Estimated by a model fitted to DFT

Fe on Hf's site next to interstitial Cr in monoclinic HfO2 in P21/c was studied in ML-hybrid DFT (HSE06), where its complex binding energy (energy cost of separating the pair) for Fe_{Hf}′′ + Cr_{i}′ -> (Fe_{Hf}–Cr_{i})′′′ equals 0.24 eV.
Within ML-estimated hybrid DFT (HSE06), Au on Si's site next to Sb on C's site in 4H-SiC in P63mc is found to have a complex binding energy (energy cost of separating the pair) for p-type limit, EF = Ev of 1.24 eV.
The P_{Si}–Ni_{i} pair in Si was studied in estimated hybrid DFT (HSE06), where its complex binding energy (energy cost of separating the pair) for p-type limit, EF = Ev equals -0.08 eV.